Estimated by a model fitted to DFT

## cubic GaAs, Se_As-V_As pair
estimated HSE06 results
remark: shallow levels aren't counted
ε(+2/0) − E_V: 0.48 eV

## In0.5Ga0.5As, with In and Ga in alternate (001) planes (the real alloy is mostly random), substitutional Mg on the Ga site and the Na_In substitutional defect on neighbouring sites
ML-estimated HSE06 results
remark: shallow levels aren't counted
ε(0/-1) above the valence band maximum: 0.13 eV

## cubic GaP, Al on Ga's site next to interstitial Be
surrogate HSE06 results
remark: shallow levels aren't counted
ε(+2/0) − E_V: 1.21 eV

## HfSiO4 (space group I41/amd), substitutional P on the Hf site paired with the Te-on-O substitution at nearest-neighbour distance
estimated HSE06 results
remark: shallow levels aren't counted
ε(+3/+1) − E_V: 1.51 eV

## wurtzite AlN (space group P63mc), Si substituting for N with Ti occupying one Al site as its nearest neighbour
ML-predicted HSE06 results
remark: shallow levels aren't counted
0/-1 level relative to the VBM: 4.46 eV

## monoclinic HfO2, N on O's site next to interstitial Fe
ML-estimated HSE06 results
remark: shallow levels aren't counted
0/-1 level, VBM-referenced: 3.98 eV

## 4H-SiC, Sb_Si-V_C pair
ML-predicted HSE06 results
remark: shallow levels aren't counted
+3/+2 thermodynamic level (from VBM): 0.75 eV

## α-Al2O3, Se_O-Mn_i complex
ML-HSE06 results
remark: shallow levels aren't counted
location of ε(+5/+4) above the valence band edge: 0.33 eV